| crystal | space group | case | method | remark | result |
|---|---|---|---|---|---|
| CrB on CdS(10-10) | - | - | ML-r²SCAN | - | γ<sub>int</sub> 2.08 J m⁻² |
| film of Sb (0001) on β-YF3-type YF<sub>3</sub> (010) | - | - | ML-r2SCAN+rVV10 with HSE06 band edges | - | Φ<sub>Bn</sub> 3.97 eV |
| P63/mmc Re(0001) on Fd-3m ZnGa2O4(110) | - | - | ML-r2SCAN+rVV10 | this method failed a lab check | work of separation 2.01 J m⁻² |
| HfZrRu2 | P4/mmm | (113) surface | ML-r²SCAN | - | surface energy per unit area 2.63 J m⁻² |